Sc3Fe on top of a-ZrO2
functional: ML-r²SCAN
remark: a learned potential made the glass
unrelaxed work of separation: 4.45 J/m²

Ti3Os on amorphous HfO2
functional: ML-r²SCAN
remark: a learned potential made the glass
unrelaxed work of separation: 3.79 J/m²

TiSr on top of a-ZrO2
functional: ML-r²SCAN
remark: a learned potential made the glass
unrelaxed work of separation: 3.34 J/m²

BaSc on top of a-ZrO2
functional: ML-r²SCAN
remark: a learned potential made the glass
unrelaxed work of separation: 3.31 J/m²

La3Zn on top of a-ZrO2
functional: ML-r²SCAN
remark: a learned potential made the glass
unrelaxed work of separation: 3.73 J/m²

AuY on top of a-HfSiO4
functional: ML-r²SCAN
remark: a learned potential made the glass
unrelaxed work of separation: 2.08 J/m²

largely disordered Al on top of a-ZrO2, interfacial oxygen 7 nm⁻²
functional: ML-r²SCAN
remark: a learned potential made the glass
unrelaxed work of separation: 3.67 J/m²

largely disordered YNb on top of a-Al2O3, interfacial oxygen 2 nm⁻²
functional: ML-r²SCAN
remark: a learned potential made the glass
unrelaxed work of separation: 3.98 J/m²

crystalline IrNi on amorphous ZrO2
functional: ML-r²SCAN
remark: a learned potential made the glass
unrelaxed work of separation: 1.62 J/m²

TaSi on top of a-ZrO2
functional: ML-r²SCAN
remark: a learned potential made the glass
unrelaxed work of separation: 1.97 J/m²

HfLa on top of a-ZrO2
functional: ML-r²SCAN
remark: a learned potential made the glass
unrelaxed work of separation: 3.64 J/m²

largely disordered LaMg on top of a-ZrO2
functional: ML-r²SCAN
remark: a learned potential made the glass
unrelaxed work of separation: 3.70 J/m²

CaCd on top of a-SiO2
functional: ML-r²SCAN
remark: a learned potential made the glass
unrelaxed work of separation: 2.22 J/m²

crystalline Hf3VN4 on amorphous HfSiO4 with 4.5 O/nm² between them
functional: ML-r²SCAN
remark: a learned potential made the glass
unrelaxed work of separation: 3.66 J/m²

crystalline IrRu on amorphous Al2O3 with 4.5 O/nm² between them
functional: ML-r²SCAN
remark: a learned potential made the glass
unrelaxed work of separation: 1.44 J/m²

largely disordered Bi3Zn on top of a-HfO2
functional: ML-r²SCAN
remark: a learned potential made the glass
unrelaxed work of separation: 0.45 J/m²